Estimates, from a fitted model

For each compound: ML-estimated melting point [K]; ML-estimated Debye temperature θ_D [K]; ML-estimated Vickers hardness [GPa]; ML-estimated thermal conductivity k [W/(m K)]; ML-estimated linear thermal expansion coefficient [10⁻⁶/K]
Tl₅Se₃: 732, 99.1, 0.71, 0.9, 22.1
Si₆Br₄O₂: 809, 235, 3.3, 3.0, 18.2
barium nitride: 1203, 164, 2.3, 1.1, 16.0
ZrAu (Cmcm): 1883, 258, 3.2, 32, 9.6
Cu2Pb: 878, 208, 2.8, 36, 20.2
CF₃: 165, 206, 1.2, 2.7, 34.1
HoMn₂Ga₄: 1277, 339, 4.9, 14, 15.3
CaY₂In₄NiO₁₁: 1988, 445, 9, 2.2, 11.4